Estimates for ideal, clean interfaces

ML-estimated r2SCAN+rVV10 run on tetragonal Nb3Si(100) covered by rhombohedral PdCoO2(0001) finished: work per unit area to separate the interface into two free surfaces = 5 J/m2
ML-estimated r2SCAN+rVV10 run on hexagonal TiSe(10-10) covered by rhombohedral PtTe(0001) finished: work per unit area to separate the interface into two free surfaces = 0.48 J/m2
ML-estimated r2SCAN+rVV10 run on Pnma Ba3GeO(010) on I4/mmm Ba4Sb2O(001) finished: work per unit area to separate the interface into two free surfaces = 0.79 J/m2
ML-estimated r2SCAN+rVV10 run on monoclinic HfO2(11-1) covered by cubic YNiBi(100) finished: work per unit area to separate the interface into two free surfaces = 1.34 J/m2
ML-estimated r2SCAN+rVV10 run on cubic SrHg(100) covered by hexagonal Ru2B3(10-12) finished: work per unit area to separate the interface into two free surfaces = 2.56 J/m2
ML-estimated r2SCAN+rVV10 run on tetragonal MnIr(101) covered by tetragonal Ti2N(210) finished: work per unit area to separate the interface into two free surfaces = 3.84 J/m2
ML-estimated r2SCAN+rVV10 run on β-Mo2N(001) covered by orthorhombic Ta5B6(111) finished: work per unit area to separate the interface into two free surfaces = 3.75 J/m2
ML-estimated r2SCAN+rVV10 run on cubic AlAs(100) covered by orthorhombic Ru5Si3(010) (remark: this method failed a lab check: work of separation) finished: work per unit area to separate the interface into two free surfaces = 2.6 J/m2
ML-estimated r2SCAN+rVV10 run on Fm-3m LaS(100) on I4/mmm VNi3(112) finished: work per unit area to separate the interface into two free surfaces = 2.46 J/m2
ML-estimated r2SCAN+rVV10 run on Fm-3m YB12(100) on Immm K2PtS2(011) (remark: this method failed a lab check: work of separation) finished: work per unit area to separate the interface into two free surfaces = 0.31 J/m2
ML-estimated r2SCAN+rVV10 run on rhombohedral In6WO12(0001) covered by rhombohedral ZnPdF6(0001) finished: work per unit area to separate the interface into two free surfaces = 0.64 J/m2
ML-estimated r2SCAN+rVV10 run on P63/mmc Zr(10-10) on P63/mmc NiAs(10-11) finished: work per unit area to separate the interface into two free surfaces = 4.01 J/m2
ML-estimated r2SCAN+rVV10 run on P4/mmm MnPd(101) on Fm-3m Au(100) finished: work per unit area to separate the interface into two free surfaces = 2.86 J/m2
ML-estimated r2SCAN+rVV10 run on trigonal GaAsO4(01-12) covered by SiO2(100) [I-42d] finished: work per unit area to separate the interface into two free surfaces = 2.24 J/m2
ML-estimated r2SCAN+rVV10 run on orthorhombic Nb2C(100) covered by trigonal Ag2F(01-11) finished: work per unit area to separate the interface into two free surfaces = 2.99 J/m2
ML-estimated r2SCAN+rVV10 run on cubic NbO(100) covered by hexagonal YGa2(0001) finished: work per unit area to separate the interface into two free surfaces = 2.73 J/m2
ML-estimated r2SCAN+rVV10 run on hexagonal Hf3Al3C5(0001) covered by orthorhombic Cu2SnTe3(121) finished: work per unit area to separate the interface into two free surfaces = 1.8 J/m2
ML-estimated r2SCAN+rVV10 run on Pm-3n Nb3Te(111) on Fd-3m LiGa(111) finished: work per unit area to separate the interface into two free surfaces = 2.48 J/m2
ML-estimated r2SCAN+rVV10 run on rhombohedral GaF3(01-12) covered by cubic ZrMo2(111) (remark: this method failed a lab check: work of separation) finished: work per unit area to separate the interface into two free surfaces = 2.63 J/m2
ML-estimated r2SCAN+rVV10 run on P4/nbm BaAl2Te4(100) on P213 FeSi(100) finished: work per unit area to separate the interface into two free surfaces = 0.75 J/m2
ML-estimated r2SCAN+rVV10 run on fcc Au(110) covered by B27-TiB(001) finished: work per unit area to separate the interface into two free surfaces = 3.74 J/m2
ML-estimated r2SCAN+rVV10 run on P4/nmm CaHI(001) on R-3m Sr3V2O8(0001) finished: work per unit area to separate the interface into two free surfaces = 0.25 J/m2
ML-estimated r2SCAN+rVV10 run on rhombohedral Bi4Se3(0001) covered by rhombohedral Zr3O(0001) finished: work per unit area to separate the interface into two free surfaces = 2.94 J/m2
ML-estimated r2SCAN+rVV10 run on P63/mmc Ti2AlC(0001) on P63/mmc K3Bi(0001) (remark: this method failed a lab check: work of separation) finished: work per unit area to separate the interface into two free surfaces = 0.74 J/m2